Approximate values from a learned model for real and hypothetical materials

Calculations on PdO2 (P42/mnm) with ML-DFT (r2SCAN) yield an average linear thermal expansion coefficient at 300 K of 4.9 ppm/K.